## Re2 Sb1 Ti1 (space group Fm-3m), (221) slab
ML-DFT (r2SCAN) results
work function: 4.22 eV

## Cd4 Na1 P2 Sb1 (space group R-3m), (11-20) slab
ML-r2SCAN+rVV10 results
work function: 4.10 eV

## La12Ce8Mg5Ni5 (space group F-43m), (110) surface
ML-DFT (r2SCAN) results
work function: 2.96 eV

## Ca1 La2 P2 (space group P4/mbm), (310) slab
ML-r2SCAN+rVV10 results
work function: 2.83 eV

## Nb4V2GaGe (space group Pm-3), (201) surface
ML-DFT (r2SCAN) results
work function: 4.01 eV

## Al1 Ir5 Y1 (space group P4/mmm), (113) slab
ML-DFT (PBEsol) results
work function: 4.45 eV

## Ag1 Al1 Zn1 (space group P-3m1), (10-10) slab
ML-DFT (r2SCAN) results
work function: 4.32 eV

## Ni1 Rh6 Ru1 (space group P4/mmm), (101) slab
ML-DFT (r2SCAN) results
work function: 4.69 eV

## Co4 Ir1 (space group I4/m), (231) slab
ML-DFT (r2SCAN) results
work function: 4.72 eV

## Ge3 Nb5 Zn1 (space group P6<sub>3</sub>/mcm), (11-22) slab
ML-DFT (r2SCAN) results
work function: 4.23 eV

## Na13 Pb2 (space group P-1), (110) slab
ML-DFT (r2SCAN) results
work function: 2.57 eV

## As3 C1 Zr5 (space group P2/m), (001) slab
ML-DFT (r2SCAN) results
work function: 3.46 eV

## Mg3RuO6 (space group R-3), (21-34) surface
ML-DFT (r2SCAN) results
work function: 5.82 eV

## Pd1 Rh1 Sc1 Y1 (space group F-43m), (100) slab
ML-DFT (r2SCAN) results
work function: 3.79 eV

## Gd2 O7 Rh3 (space group C2/m), (31-1) slab
ML-DFT (r2SCAN) results
work function: 4.26 eV

## Ca1 Ga2 Si2 (space group P-3m1), (10-10) slab
ML-DFT (r2SCAN) results
work function: 2.92 eV